ML estimates for known or invented materials (not first-principles results).

When monoclinic Sc2MnBaS5 [P2_1/m, No. 11] is calculated with ML-r2SCAN+rVV10, the isotopically pure average lattice thermal conductivity at room temperature (r2SCAN, BTE) is 2.0 W m⁻¹ K⁻¹.
When Sc(SeO3)Cl [Pnma] (at 300 K) is calculated with ML-r²SCAN, the lattice thermal conductivity κ_pure of isotopically pure material is 2.8 W m⁻¹ K⁻¹.
We ran ML-r²SCAN on orthorhombic PaY6Ca2Li3Se15 [Pmn2_1, No. 31] and found that its isotopically pure average lattice thermal conductivity at room temperature (r2SCAN, BTE) is 1.9 W m⁻¹ K⁻¹.
When orthorhombic PtSrS2 [Pmc2_1, No. 26] (at 300 K) is calculated with ML-r²SCAN, the lattice thermal conductivity κ_pure of isotopically pure material is 2.8 W m⁻¹ K⁻¹.
We ran ML-r²SCAN on rhombohedral Nd4Si3S12 [R3c, No. 161] and found that its isotopically pure average lattice thermal conductivity at room temperature (r2SCAN, BTE) is 0.6 W m⁻¹ K⁻¹.
We ran ML-r²SCAN on monoclinic V2MnK2O7 [Pm, No. 6] (temperature: 300) and found that its isotopically pure average lattice thermal conductivity at room temperature (r2SCAN, BTE) is 0.9 W m⁻¹ K⁻¹.
When rhombohedral AgZnRbF7 [R-3, No. 148] (at 300 K) is calculated with ML-r²SCAN, the lattice thermal conductivity κ_pure of isotopically pure material is 1.5 W m⁻¹ K⁻¹.
We ran ML-r²SCAN on KGd(SeO4)2 [P-3m1] (temperature: 300) and found that its isotopically pure average lattice thermal conductivity at room temperature (r2SCAN, BTE) is 0.9 W m⁻¹ K⁻¹.
When YNb7O19 [P-6c2] (temperature: 300) is calculated with ML-r²SCAN, the isotopically pure average lattice thermal conductivity at room temperature (r2SCAN, BTE) is 1.7 W m⁻¹ K⁻¹.
When triclinic Sn2GeTeSe2 [P-1, No. 2] (temperature: 300) is calculated with ML-r2SCAN+rVV10, the isotopically pure average lattice thermal conductivity at room temperature (r2SCAN, BTE) is 1.2 W m⁻¹ K⁻¹.
When monoclinic Zn2Be3MgP4 [C2/c, No. 15] (at 300 K) is calculated with ML-r²SCAN, the lattice thermal conductivity κ_pure of isotopically pure material is 4 W m⁻¹ K⁻¹.
When rhombohedral Nb2Ra3Ge14O34 [R3m, No. 160] (at 300 K) is calculated with ML-r²SCAN, the lattice thermal conductivity κ_pure of isotopically pure material is 2.8 W m⁻¹ K⁻¹.